Rough figures, taken from calculations and perturbed at random

When a fluorine interstitial beside substitutional tungsten on the indium sublattice in InGaZnO4 (P2/m) (an ordered alloy) is calculated with approximate HSE06 (remark: F_i can rearrange into a lower defect), the stabilization energy of the pair in W_In(+2) + F_i(-1) → W_In–F_i(+1) is 1.21 eV.

When titanium replacing a hafnium atom beside magnesium replacing a hafnium atom in monoclinic HfO2 is calculated with approximate HSE06 (remark: Mg_Hf–Ti_Hf(-4) may not be converged), the binding energy (positive if they attract) (Fermi level at the conduction band's bottom) is -0.43 eV.

We ran approximate r2SCAN on substitutional Al on the Ni sublattice diffusing with a Ni vacancy in NiSi2 (Fm-3m) (fluorite-type) (remark: In r2SCAN the search met a form with two or more host atoms on other elements' sites, 3.2 eV under the path's top) and found that its energy barrier for diffusion (excluding formation) (in all three dimensions) is 3.28 eV.

When Cl on Te's site next to a vacancy of Te in ZnTe (F-43m) is calculated with approximate HSE06 (remark: Cl_Te–v_Te(0) can rearrange into a lower defect; the host may rearrange around Cl_Te–v_Te(0); v_Te can rearrange into a lower defect), the charge-neutral pair binding energy is 1.39 eV.

We ran approximate HSE06 on Ge on Si's site next to Te on Si's site in diamond cubic Si and found that its ε(+1/0) above the valence band maximum is 0.71 eV.

We ran approximate HSE06 on the nearest-neighbour pair of the Si-on-Hf substitution and substitutional Al on the Zr site in HfZrO4 (Pc) (an ordered alloy) (remark: the host may rearrange around Al_Zr–Si_Hf(+2); the host may rearrange around Al_Zr(+1)) and found that its complex binding energy, Al_Zr(+1) + Si_Hf(+1) → Al_Zr–Si_Hf(+2) is 0.84 eV.

When the Ca_Al-Ti_Al complex in α-Al2O3 (R-3c) is calculated with approximate HSE06, the +1/0 level below the conduction band minimum is 7.53 eV.

When a Mg vacancy beside a F_O substitution in MgO (Fm-3m) is calculated with approximate HSE06, the complex binding energy, F_O(+1) + v_Mg(0) → F_O–v_Mg(+1) is 0.66 eV.

We ran approximate HSE06 on Zn at a site normally held by Ga directly beside the Mg-on-Ga substitution in zinc-blende GaAs (F-43m) (remark: Mg_Ga–Zn_Ga(-1) may not be converged) and found that its -1/-2 charge-state transition energy above the VBM is 0.13 eV.

We ran approximate r2SCAN on Sr_Sn bound to a nearest-neighbour Sn vacancy in the -6 charge state in rutile SnO2 (remark: The guest and the vacancy have formal charges of one sign, so they may repel, and be kept together only by the definition) and found that its long-range migration barrier (in all three dimensions) is 2.84 eV.

When Al on the Si site paired with an Al_Si substitution in β-Si3N4 (P63/m) is calculated with approximate HSE06, the pair binding energy for a Fermi level at mid-gap is -0.82 eV.

We ran approximate HSE06 on the N-on-O substitution with a vacancy on the La sublattice as its nearest neighbour in hexagonal La2O3 and found that its complex binding energy, N_O(-1) + v_La(-3) → N_O–v_La(-4) is -0.6 eV.

We ran approximate HSE06 on a complex of N at a site normally held by O and one Al atom in place of a host Ga atom at nearest-neighbour separation in beta-Ga2O3 (remark: Al_Ga–N_O(+5) may not be converged; the host may rearrange around Al_Ga–N_O(+5)) and found that its binding energy (positive if they attract) (Fermi level at the host's own trapped hole's level) is 0.2 eV.

We ran approximate HSE06 on magnesium in place of one aluminum atom next to zirconium substituting for aluminum in wurtzite AlN and found that its defect-pair binding energy for Mg_Al(-1) + Zr_Al(+1) → Mg_Al–Zr_Al(0) is 0.44 eV.

We ran approximate HSE06 on the first-neighbour pair formed by a single N atom replacing O and the Hf-on-Ge substitution in quartz-type GeO2 (remark: the host may rearrange around Hf_Ge–N_O(+2); the host may rearrange around N_O(+2)) and found that its complex binding energy with E_F at the host's own trapped hole's level is 0.53 eV.

When a nearest-neighbor pair of silicon replacing a gallium atom and a silicon atom occupying a gallium site in zinc-blende GaP is calculated with approximate HSE06, the +1/0 charge-state transition energy above the VBM is 1.64 eV.

When Mg migration by the vacancy mechanism in Au (Fm-3m) (fcc, on Au's site, paired with a vacancy of Au) is calculated with approximate r2SCAN, the kinetic barrier to long-range diffusion (in all three dimensions) is 0.48 eV.

When the Ti_Hf substitutional defect paired with the V_Hf defect at nearest-neighbour distance in hafnon, HfSiO4 is calculated with approximate HSE06, the (0/-2) level measured from the valence band maximum is 1.55 eV.

We ran approximate HSE06 on C occupying one Si site and one Cu atom in an interstitial position on neighbouring sites in α-quartz SiO2 (remark: C_Si–Cu_i(-3) can rearrange into a lower defect; the host may rearrange around C_Si–Cu_i(-3); some electrons of C_Si–Cu_i(-3) may be the host's own; C_Si–Cu_i(-3) may not be converged; C_Si–Cu_i can rearrange into a lower defect; some electrons of C_Si(-2) may be the host's own; the host may rearrange around C_Si(-2); the host may rearrange around Cu_i(-1)) and found that its binding energy (positive if they attract) (C_Si(-2) + Cu_i(-1) → C_Si–Cu_i(-3)) is 2.13 eV.

We ran approximate HSE06 on migration of interstitial copper in BAs (F-43m) (zinc-blende, charge +1) and found that its migration barrier (in all three dimensions) is 1.53 eV.

When a complex of a vacant aluminum site and a vacancy on the oxygen site in rhombohedral LaAlO3 is calculated with approximate HSE06 (remark: the host may rearrange around v_Al–v_O(+3); the host may rearrange around v_Al–v_O(+2)), the thermodynamic +3/+2 level above the valence band is 0.39 eV.

We ran approximate r2SCAN on the +1 state of Na atom at an interstitial site in BeO (wurtzite) and found that its activation energy for migration (within the (0 0 1) plane) is 1.01 eV.

We ran approximate HSE06 on the Si_Ga substitutional defect directly beside substitutional Mg on the Ga site in wurtzite GaN (P63mc) and found that its E_B (neutral) is 3.19 eV.

We ran approximate HSE06 on a carbon atom at an interstitial site beside a C_Si substitution in 4H-SiC and found that its depth of the +2/+1 level below the CBM is 1.38 eV.